Machine-learning estimates, not calculations

compound  space group  case  functional  remark  result
ferroelectric orthorhombic HfO2  -  Fe–F complex (Fe_i–F_O)  ML-predicted DFT-HSE06  shallow levels aren't counted  transition level above valence band (-1/-3) 5.51 eV
HfZrO4  Pc  P on Zr's site next to a vacancy of O, an ordered alloy  surrogate DFT-HSE06  shallow levels aren't counted  transition level above valence band (-1/-2) 4.81 eV
tungstenite (S2W)  No. 194  Li–F complex (LiW–FS)  ML-predicted DFT-HSE06  shallow levels aren't counted  transition level above valence band (0/-1) 0.31 eV
wurtzite GaN  P63mc  vacancy of N next to a vacancy of N  ML-estimated DFT-HSE06  shallow levels aren't counted  transition level above valence band (+4/+2) 0.1 eV